These calculated values have been blurred a little, so none is exact

compound	space group	case	method	remark	result
CdTe	-	phosphorus–phosphorus defect pair (P$_{Te}$–P$_{Te}$)	approximate HSE	the host may rearrange around P_Te(+1)	pair binding energy for Fermi level at the valence band maximum (energy cost of separating the pair) 0.93 eV
rocksalt TaC	Fm-3m	boron interstitial migration	approximate r²SCAN	-	migration barrier for 3D percolation 1.42 eV
InGaZnO4	P2/m	N on O's site next to N on O's site, an ordered alloy	approximate HSE	the host may rearrange around N_O(+2)	pair binding energy for N$_{O}^{0}$ + N$_{O}^{2+}$ → (N$_{O}$-N$_{O}$)$^{2+}$ (energy cost of separating the pair) 2.48 eV
AlN	-	sulfur–vacancy defect pair (S$_{N}$–V$_{N}$)	approximate HSE	-	transition level ε(2+/3+) measured from the VBM 0.76 eV